# Values estimated by a neural network for materials that may not exist

Compound; Space group; System; Theory; Remark; Result
AlNbO6Pt; No. 149; Dy incorporated on the Pt sublattice, under the most favorable growth conditions for the defect; ML-r²SCAN with HSE06 band edges; further charges may be stable; E_form (E_F at midgap) 1.96 eV
F₁₂P₄Pd; #217; Hᵢ; an ML model of the study of a defect (r²SCAN+rVV10, against HSE06's band edges); further charges may be stable; E_f(defect) at E_F = (E_V + E_C)/2 for the most favorable chemical potentials 1.66 eV
CaF₆Sn₂; #2; Cr_Sn, Δμ at the growth limit of lowest defect ΔH_f; ML-r²SCAN+rVV10 with HSE06 band edges; further charges may be stable; E_form (E_F at midgap) 1.39 eV
BNa₃P₂; #14; Si_P, Δμ at the growth limit of lowest defect ΔH_f; ML-r²SCAN with HSE06 band edges; further charges may be stable; E_form (E_F at midgap) 2.29 eV
BLa₃O₇; #143; V_O; an ML model of the study of a defect (r²SCAN, against HSE06's band edges); further charges may be stable; E_f(defect) at E_F = (E_V + E_C)/2 for the most favorable chemical potentials 0.05 eV
Sc2GaO4; Pc; O vacancy, in the growth that favours it most; ML-r²SCAN with HSE06 band edges; further charges may be stable; E_form (E_F at midgap) 1.99 eV
Bi₂S₄Sr; #62; Co_Bi; an ML model of the study of a defect (r²SCAN, against HSE06's band edges); further charges may be stable; E_f(defect) at E_F = (E_V + E_C)/2 for the most favorable chemical potentials 1.31 eV
Ag₂CdGeSeTe₃; #8; Hᵢ, Δμ at the growth limit of lowest defect ΔH_f; ML-r²SCAN+rVV10 with HSE06 band edges; further charges may be stable; E_form (E_F at midgap) 1.46 eV
Ga₃O₇P; #160; S_O, Δμ at the growth limit of lowest defect ΔH_f; ML-r²SCAN with HSE06 band edges; further charges may be stable; E_form (E_F at midgap) 1.35 eV
AgGaMg₃S₅; #1; Mg_Ga, Δμ at the growth limit of lowest defect ΔH_f; ML-r²SCAN with HSE06 band edges; further charges may be stable; E_form (E_F at midgap) 0.23 eV
BiSbTe₃; #160; vanadium at the Sb position, Δμ at the growth limit of lowest defect ΔH_f; ML-r²SCAN+rVV10 with HSE06 band edges; further charges may be stable; E_form (E_F at midgap) 0.23 eV
ordered Mg₀.₅Zn₀.₅O; #166; Cu_Zn, Δμ at the growth limit of lowest defect ΔH_f; ML-r²SCAN with HSE06 band edges; further charges may be stable; E_form (E_F at midgap) 0.41 eV